A fitted model's guesses for known or invented materials

Crystal & Symmetry & System & Method & Remark & Result \\
\hline
La$_2$NCl & R-3m, No. 166 & (10-17) slab & ML-r²SCAN & - & surface energy σ 0.72 J/m2 \\
a-Ge–Te–Se (42 at.% Ge, 11 at.% Te and 47 at.% Se) & - & - & ML-r²SCAN & a learned potential made the glass & ε$_s$ 16.4 \\
Zn$_4$NiO$_5$ & P1, No. 1 & at 300 K & ML-r²SCAN & - & lattice thermal conductivity without isotope scattering 20.5 W/(m K) \\
a-ZrO$_2$ covered by largely disordered lanthanum & - & - & ML-r²SCAN & a learned potential made the glass & work of separation W$_{sep}$ without relaxation 4.24 J/m2 \\
strontium–α-Ga$_2$O$_3$(11-20) interface & - & - & ML-r²SCAN & - & interface energy per unit area -5.10 J/m2 \\
cubic sodium fluoride (100) on top of B1 cadmium oxide (100) & - & - & ML-r2SCAN+rVV10 & this method failed a lab check & work of separation 0.48 J/m2 \\
Zr$_3$CrN$_6$ & Cmc2$_1$, No. 36 & (130) slab, from the bulk band edges & ML-r²SCAN & - & ionization energy 4.99 eV \\
Li$_2$SrGeSe$_4$ & P1, No. 1 & - & ML-r²SCAN & - & effective mass of a hole (m*$_h$) 0.85 m₀ \\
metallic silver & - & isolated Hf solute atom & ML-r²SCAN & - & enthalpy of solution from the pure element 0.55 eV \\
nickel(111) on a magnesium tungstate (010) substrate & - & - & ML-r2SCAN+rVV10 with HSE06 band edges & - & electron injection barrier 0.80 eV \\
In$_{0.25}$Ga$_{0.75}$As$_{0.1875}$Sb$_{0.8125}$/Al$_x$Ga$_{1-x}$Sb (x = 0.1875) heterostructure on a (001) InAs substrate & - & - & ML-HSE06 + spin-orbit coupling & this method failed a lab check & valence band discontinuity ΔE$_v$ (positive if higher in In$_{0.25}$Ga$_{0.75}$As$_{0.1875}$Sb$_{0.8125}$) 0.04 eV \\
K2CdThS4 & P2/m & (20-1) surface & ML-r2SCAN+rVV10 & - & ionization energy 4.73 eV \\
ZrSc$_3$Zn$_2$Ga$_4$Fe$_2$ & P4/mmm, No. 123 & - & ML-r²SCAN & - & plasma frequency ω$_p$ 2.94 eV \\
a-Si-B-Al-O-N (cation ratio Si:B:Al = 65:22:13, N/(N+O) = 0.41) & - & - & ML-r²SCAN & a learned potential made the glass & ε$_s$ 5.74 \\
Cr$_2$MnRh$_6$ & C2/m, No. 12 & (010) slab & ML-RPBE & - & RPBE adsorption energy of O -0.41 eV \\
V$_4$N$_3$ & I4/mmm, No. 139 & (100) slab & ML-DFT-LDA & - & workfunction 3.74 eV \\